# Values estimated by a neural network for known or invented materials (not calculations)

Calculations on ErCuW₂O₈ in P1̄, No. 2 with ML-DFT-r2SCAN (remark: without LO-TO splitting) yield a highest phonon wavenumber at q = 0 (without LO–TO splitting) of 923 cm^-1.
With ML-DFT-r2SCAN, we obtain for the neutral Al vacancy (V_Al) in Al₆BO₆N₃ in Cmcm, No. 63 (under aluminum-rich conditions) a ΔEf of 9.8 eV.
Calculations on Co₃Bi₂Te₈Ir₂ in C2/m, No. 12 with ML-r2SCAN+rVV10 yield a modulus of rigidity of 38 GPa.
With ML-DFT-HSE06, we obtain for SrAl3 in Cmcm a predicted band gap of 0.0 eV.
Calculations on CaAgGa2 in Pnma with ML-DFT-r2SCAN yield a formation energy from the elements of -0.4 eV atom⁻¹.
With ML-DFT-r2SCAN, we obtain for the (010) surface plane of CaCe₂N₃ in C2/m, No. 12 a vacuum work function of 2.2 eV.
Calculations on Li₂CrO(SO₄)₂ in I4cm, No. 108 with ML-r2SCAN+U yield a bulk elastic modulus of 39 GPa.
Calculations on a N interstitial (Nᵢ) in Na₃SbO in Cm, No. 8 with an ML model of the study of a defect (r2SCAN+rVV10, against HSE06's band edges) (remark: further charges may be stable) yield a ΔHf of the defect at EF = E_VBM + Eg/2 in its most favorable growth limit of 2.7 eV.
Calculations on Te vacancy in GdAl7Ge7Te8At in P-1 (in the growth that favours it most) with ML-r2SCAN with HSE06 band edges (remark: further charges may be stable) yield a defect formation energy with EF halfway between the VBM and CBM of 2.1 eV.
Calculations on Bi₆TiF₂₂ in P1̄, No. 2 (at 300 kelvin) with ML-DFT-r2SCAN yield a lattice contribution to thermal conductivity in the isotopically pure limit of 0.8 W m-1 K-1.
Calculations on glassy 71HfO₂-19.4Al₂O₃-9.7Nb₂O₅ (mol%) with ML-r2SCAN with HSE06's shift (remark: a learned potential made the glass; this method failed a lab check) yield a predicted Tauc bandgap Eg of 4.4 eV.
With ML-r2SCAN with HSE06's shift, we obtain for glassy 46HfO₂-41SrO-13ZrO₂ (mol%) (remark: a learned potential made the glass; this method failed a lab check) a predicted Tauc bandgap Eg of 5.4 eV.